Estimated by a model fitted to DFT

I4/mcm CoSn2(101) on Fm-3m K2Pt(110) by ML-r2SCAN+rVV10 (remark: this method failed a lab check: work of separation) → ideal work of separation 1.2 J/m^2
cubic ZnGa2O4(100) grown on cubic InAs(110) by ML-r2SCAN+rVV10 → ideal work of separation 1.1 J/m^2
C2/m TaTe2(20-1) on R-3c LaAlO3(0001) by ML-r2SCAN+rVV10 (remark: this method failed a lab check: work of separation) → ideal work of separation 0.4 J/m^2
hexagonal Re(10-10) grown on tetragonal SrGa4(112) by ML-r2SCAN+rVV10 → ideal work of separation 2.9 J/m^2